Estimated by a model fitted to DFT

hafnon (HfO4Si), Ga_{Si}–Cd_{Hf}
functional: ML-HSE06
binding energy (positive if they attract) (Cd_Hf(0) + Ga_Si(+1) → Cd_Hf–Ga_Si(+1)): 0.56 eV

4H-SiC [P63mc], Cl on C's site next to interstitial Li
functional: estimated HSE06
binding energy (positive if they attract) (Cl_C(-1) + Li_i(+1) → Cl_C–Li_i(0)): 1.47 eV

monoclinic HfO2 [P21/c, no. 14], Cr_{i} migration, q = +2
functional: estimated r2SCAN
migration barrier: 2.79 eV

diamond (C), defect pair of a substitutional vanadium dopant and a substitutional P dopant
functional: estimated HSE06
binding energy (positive if they attract) (Fermi level at the conduction band's bottom): 0.5 eV

rutile O2Ti [P42/mnm, no. 136], Mo_{i} migration, q = +6
functional: ML-r2SCAN
migration barrier: 1.3 eV

zinc-blende CdTe [F-43m, no. 216], diffusion of the F_{Te}-Va_{Te} complex, q = +3
functional: ML-r2SCAN
migration barrier: 1.15 eV

β-Ga2O3 [C2/m, no. 12], Fe_{i}–Se_{O}
functional: surrogate HSE06
binding energy (positive if they attract) (Se_O(+2) + Fe_i(+2) → Se_O–Fe_i(+4)): -0.77 eV

low quartz (O2Si), O_{i}–N_{O}
functional: ML-predicted HSE06
binding energy (positive if they attract) (N_O(-1) + O_i(-2) → N_O–O_i(-3)): -1.53 eV

zinc-blende AsGa [F-43m, no. 216], diffusion of the Fe_{Ga}-Va_{Ga} complex, q = -3
functional: ML-HSE06
migration barrier: 2.04 eV

wurtzite AlN, Zr_{Al}–Cl_{N}
functional: surrogate HSE06
binding energy (positive if they attract) (Cl_N(+2) + Zr_Al(+1) → Cl_N–Zr_Al(+3)): -1.13 eV

cubic Sc2O3 [Ia-3], C on Sc's site next to interstitial Cr
functional: ML-HSE06
remark: shallow levels aren't counted
transition level above valence band (-2/-3): 4.67 eV

zinc-blende BN [F-43m, no. 216], diffusion of the Re_{B}-Va_{B} complex, q = -3
functional: ML-predicted r2SCAN
migration barrier: 3.86 eV

ZrSiO4 [I41/amd], Be on Si's site next to C on O's site
functional: surrogate HSE06
binding energy (positive if they attract) (Be_Si(-1) + C_O(+6) → Be_Si–C_O(+5)): 4.59 eV

α-Al2O3 [R-3c], B on Al's site next to Ta on Al's site
functional: ML-predicted HSE06
remark: shallow levels aren't counted
transition level above valence band (-1/-2): 7.02 eV

MgO [Fm-3m], Ga on Mg's site next to Nb on Mg's site
functional: ML-estimated HSE06
remark: shallow levels aren't counted
transition level above valence band (0/-1): 5.71 eV

CuAu-I ordered As2GaIn [P-4m2, no. 115], Zn_{In}–Al_{Ga}, an ordered alloy
functional: surrogate HSE06
binding energy (positive if they attract) (between neutral defects): -0.02 eV